Surrogate-model predictions

C2/c Ba2ZnO3(010) on P-4m2 AlInAs2(100) [zincblende (110)] | surrogate r²SCAN+rVV10 | work of separation 0.51 J/m²
Aea2 Si2CN4(100) on P3221 SiO2(10-11) | surrogate r²SCAN+rVV10 | work of separation 3.23 J/m²
trigonal PtSe₂(0001) on an orthorhombic ZrSi₂(001) substrate | surrogate r²SCAN+rVV10 | work of separation 0.84 J/m²
orthorhombic PdSe₂(001) on an orthorhombic LaYO₃(001) substrate | surrogate r²SCAN+rVV10 | work of separation 0.65 J/m²
tetragonal TaAs(101) on a tetragonal MgSb₂O₆(001) substrate | surrogate r²SCAN+rVV10 (remark: this method failed a lab check: work of separation) | work of separation 2.82 J/m²
I4/mcm Nb5Si3(110) on F-43m ScNiSb(110) | surrogate r²SCAN+rVV10 (remark: this method failed a lab check: work of separation) | work of separation 2.76 J/m²
hexagonal Ti₂GaN(0001) on a cubic Al(111) substrate | surrogate r²SCAN+rVV10 | work of separation 4.01 J/m²
orthorhombic Ni₂Si(100) on a cubic CsCl(110) substrate | surrogate r²SCAN+rVV10 (remark: this method failed a lab check: work of separation) | work of separation 0.72 J/m²
tetragonal Pd₄Se(001) on a cubic Bi₁₂GeO₂₀(100) substrate | surrogate r²SCAN+rVV10 (remark: this method failed a lab check: work of separation) | work of separation 1.33 J/m²
C2/m CuAl(10-1) on Im-3m Fe(110) | surrogate r²SCAN+rVV10 | work of separation 3.38 J/m²
tetragonal PrOCl(001) on a cubic ZnS(110) substrate | surrogate r²SCAN+rVV10 | work of separation 0.24 J/m²
Sb(0001) on Ti2N(110) (anti-rutile structure) | surrogate r²SCAN+rVV10 (remark: this method has passed no lab check, and failed one on pairs that react) | work of separation 2.28 J/m²
tetragonal AlGaAs₂(100) [zincblende (110)] on a rhombohedral AlF₃(01-12) substrate | surrogate r²SCAN+rVV10 | work of separation 0.32 J/m²
tetragonal TiAlN₂(001) [rock salt (100)] on a cubic PbTe(100) substrate | surrogate r²SCAN+rVV10 (remark: this method failed a lab check: work of separation) | work of separation 0.97 J/m²
rhombohedral CaSnO₃(10-14) on a tetragonal BaSrTi₂O₆(100) [perovskite (110)] substrate | surrogate r²SCAN+rVV10 | work of separation 1.6 J/m²
cubic Co₂MnAl(100) on a cubic VTc(110) substrate | surrogate r²SCAN+rVV10 | work of separation 5 J/m²